Rough figures, taken from calculations and perturbed at random.

Q: What is the approximate HSE06 transition level ε(0/+) measured from the VBM for the W vacancy in 2H-WSe$_2$ (P6$_3$/mmc, hexagonal) (remark: at or just beyond a band edge in HSE06)? A: -0.1 eV.
For the transition level ε(0/+) measured from the VBM for La on Zr's site next to a vacancy of O in monoclinic ZrO2 (P21/c), the approximate PBE0 value is about 4.6 eV.
We report the approximate PBE0 transition level ε(2-/0) measured from the VBM for a complex of interstitial H and an Al-on-Hf substitution in baddeleyite-type HfO$_2$ as about 4.60 eV.
Entry for substitutional O in diamond (C): approximate HSE06 transition level ε(+/2+) measured from the VBM = about 0.56 eV.
For the transition level ε(-/0) measured from the VBM of B on Si's site next to C on Si's site in beta-Si3N4 (P63/m), approximate r²SCAN yields 0.97 eV.
The predicted transition level ε(2-/0) measured from the VBM for a complex of a N-on-O substitution and a F-on-O substitution in α-quartz SiO$_2$ (P3$_2$21, trigonal) (remark: F_O–N_O(0) has rearranged away from the named sites), using approximate HSE06, is 6.62 eV.
The predicted transition level ε(0/2+) measured from the VBM for a complex of a N-on-O substitution and a Mg-on-Hf substitution in ZrHfO$_4$ (Pc, monoclinic, chemically ordered alloy) (remark: the host may rearrange around Mg_Hf–N_O(0)), using approximate PBE0, is 3.11 eV.
For the transition level ε(5+/6+) measured from the VBM of a complex of a Si-on-Ga substitution and a N-on-O substitution in β-Ga$_2$O$_3$ (remark: the host may rearrange around N_O–Si_Ga(+6); N_O–Si_Ga(+6) may not be converged; N_O–Si_Ga(+5) is lower with its parts further apart; N_O–Si_Ga(+5) has rearranged away from the named sites; the host may rearrange around N_O–Si_Ga(+5); N_O–Si_Ga(+5) may not be converged), approximate PBE0 yields 1.03 eV.
Based on approximate r²SCAN, the transition level ε(-/0) measured from the VBM for a complex of a Zr-on-Hf substitution and a La-on-Hf substitution in m-HfO$_2$ is estimated at about 0.1 eV.
In the approximate r²SCAN description of a complex of interstitial Cu and a C-on-O substitution in monoclinic HfO$_2$ (P2$_1$/c, monoclinic) (remark: C_O–Cu_i(+7) may not be converged; C_O–Cu_i(+5) may not be converged; a level of C_O–Cu_i may be missing), the transition level ε(5+/7+) measured from the VBM is about 1.4 eV.
Evaluating the transition level ε(0/2+) measured from the VBM for a complex of a N-on-O substitution and a La-on-Hf substitution in ZrHfO$_4$ (Pc, monoclinic, chemically ordered alloy) with approximate PBE0 gives about 2.2 eV.
